{"compound": "Ga₂Al₃S₅Cl₁₅O₁₀", "space_group": "Pc, No. 7", "system": "V_Cl center, growth conditions giving the lowest defect formation energy", "method": "ML-r2SCAN with HSE06 band edges", "remark": "further charges may be stable", "defect formation energy at mid-gap [eV]": 1.27}
{"compound": "La4Zr3O12", "space_group": "P1", "system": "N on O's site, in the growth that favours it most", "method": "ML-r2SCAN with HSE06 band edges", "remark": "further charges may be stable", "defect formation energy at mid-gap [eV]": 1.14}
{"compound": "GaInAg₂S₄", "space_group": "I4̄, No. 82", "system": "Hᵢ center, growth conditions giving the lowest defect formation energy", "method": "ML-r2SCAN with HSE06 band edges", "remark": "further charges may be stable", "defect formation energy at mid-gap [eV]": 1.13}
{"compound": "ZnGeAsP", "space_group": "Cc, No. 9", "system": "N_As center", "method": "an ML model of the study of a defect (r2SCAN, against HSE06's band edges)", "remark": "further charges may be stable", "E_f(defect) at EF = (EV + EC)/2 for the most favorable chemical potentials [eV]": 1.86}
{"compound": "BaS", "space_group": "Cmcm, No. 63", "system": "La_Ba center", "method": "an ML model of the study of a defect (r2SCAN, against HSE06's band edges, with one trapped carrier's self-interaction removed)", "remark": "further charges may be stable", "E_f(defect) at EF = (EV + EC)/2 for the most favorable chemical potentials [eV]": -1.06}
{"compound": "Dy2O2(O2)", "space_group": "I4/mmm", "system": "interstitial Pt", "method": "an ML model of the study of a defect (r2SCAN, against HSE06's band edges)", "remark": "further charges may be stable", "E_f(defect) at EF = (EV + EC)/2 for the most favorable chemical potentials [eV]": 5.11}
{"compound": "GeSiO₄", "space_group": "P3₁21, No. 152", "system": "Znᵢ center", "method": "an ML model of the study of a defect (r2SCAN, against HSE06's band edges)", "remark": "further charges may be stable", "E_f(defect) at EF = (EV + EC)/2 for the most favorable chemical potentials [eV]": 1.56}
{"compound": "RhSnS", "space_group": "P21/c", "system": "Ba on S's site, in the growth that favours it most", "method": "ML-r2SCAN with HSE06 band edges", "remark": "further charges may be stable", "defect formation energy at mid-gap [eV]": 4.17}
{"compound": "La₆PoWO₁₄", "space_group": "I4₁md, No. 109", "system": "Feᵢ center", "method": "an ML model of the study of a defect (r2SCAN, against HSE06's band edges, with one trapped carrier's self-interaction removed)", "remark": "further charges may be stable", "E_f(defect) at EF = (EV + EC)/2 for the most favorable chemical potentials [eV]": 1.92}
{"compound": "Ba₃Te₂O₉", "space_group": "P6₃/mmc, No. 194", "system": "La_Ba center", "method": "an ML model of the study of a defect (r2SCAN, against HSE06's band edges, with one trapped carrier's self-interaction removed)", "remark": "further charges may be stable", "E_f(defect) at EF = (EV + EC)/2 for the most favorable chemical potentials [eV]": 0.42}
{"compound": "Zn₂Si₂AsP₃", "space_group": "C2, No. 5", "system": "Ti_Zn center, growth conditions giving the lowest defect formation energy", "method": "ML-r2SCAN with HSE06 band edges", "remark": "further charges may be stable", "defect formation energy at mid-gap [eV]": 1.77}
{"compound": "Ga₂Cu₂Se₃S", "space_group": "C2, No. 5", "system": "Mn_Ga center, growth conditions giving the lowest defect formation energy", "method": "ML-r2SCAN with HSE06 band edges", "remark": "further charges may be stable", "defect formation energy at mid-gap [eV]": 0.02}